Compound & Symmetry & Case & Method & Remark & Result \\
\hline
Ga$_4$FeTe$_4$Au$_2$ & No. 70 & Si substitutional on Ga (SiGa) & ML-DD-RSH-CAM & further charges may be stable & (1+/0) thermodynamic transition level above the valence band edge 0.99 eV \\
HfNpSeS$_3$ & No. 146 & - & ML-HSE06 & - & estimated band gap E$_g$ 1.89 eV \\
Mn4C2As3S3 & P21 & (001) surface & an ML model of the study of adsorption in HSE06+D4 (starting from r2SCAN's structures) & - & HSE06+D4 adsorption energy of sulfur -0.07 eV \\
Zn$_4$SeS$_3$ & No. 215 & S monovacancy (VS), under the most favorable growth conditions for the defect & ML-r2SCAN+rVV10 with HSE06 band edges & further charges may be stable & formation energy (E$_F$ = E$_g$/2) 2.05 eV \\
MgHgSr$_2$Te$_4$ & No. 82 & - & ML-r2SCAN+rVV10 & - & estimated band gap E$_g$ 1.71 eV \\
GdP & No. 216 & P monovacancy (VP) & ML-DD-RSH-CAM & further charges may be stable & (0/1−) thermodynamic transition level above the valence band edge 2.02 eV \\
amorphous Ga$_{21}$Ge$_{12}$Sb$_{30}$Se$_{37}$ & - & - & ML-HSE06 & a learned potential made the glass & estimated E$_{gap}$ (excl. tail states) 1.62 eV \\
YSb/GaN(10$\bar{1}$0) stack & - & - & ML-r2SCAN & - & γ$_{int}$ 0.85 J m⁻² \\